## LaIrGa3 in Cmcm
ML-r2SCAN meta-GGA results
formation energy: -0.77 eV per atom

## Ba2LaIr in C2/m
ML-r2SCAN meta-GGA results
formation energy: -0.35 eV per atom

## SrNiMnN2 in R-3m
ML-r2SCAN meta-GGA results
formation energy: -0.54 eV per atom

## LiBaGaSb2 in I-4m2
ML-r2SCAN+rVV10 results
formation energy: -0.80 eV per atom

## Ta2Al5Os in Pbam
ML-r2SCAN meta-GGA results
formation energy: -0.31 eV per atom

## monoclinic MgBF5 in P21/c, No. 14
ML-r2SCAN+rVV10 results
formation energy: -3.45 eV per atom

## monoclinic C5H5BrCuN3O2 in P21/c, No. 14
ML-r2SCAN+rVV10 results
formation energy: -0.23 eV per atom

## tetragonal CaRu2AsP in I4mm, No. 107
ML-r2SCAN meta-GGA results
formation energy: -0.90 eV per atom

## tetragonal SrAu4Ge2 in P42/mnm, No. 136
ML-r2SCAN meta-GGA results
formation energy: -0.35 eV per atom

## trigonal LiMgGa4 in P-3m1, No. 164
ML-r2SCAN meta-GGA results
formation energy: -0.15 eV per atom

## monoclinic Rb2ScV2O6 in P21, No. 4
ML-r2SCAN meta-GGA results
formation energy: -2.69 eV per atom

## orthorhombic Er2TiS5 in Pnma, No. 62
ML-r2SCAN meta-GGA results
formation energy: -2.05 eV per atom

## LaMnIr2 in P4/mmm
ML-r2SCAN meta-GGA results
formation energy: -0.45 eV per atom

## CaPdGaP2 in I-4m2
ML-r2SCAN meta-GGA results
formation energy: -0.76 eV per atom

## MgHgAs4 in F222
ML-r2SCAN+rVV10 results
formation energy: -0.16 eV per atom

## triclinic Cs2Ba3Ti4O11F2 in P-1, No. 2
ML-r2SCAN+rVV10 results
formation energy: -3.32 eV per atom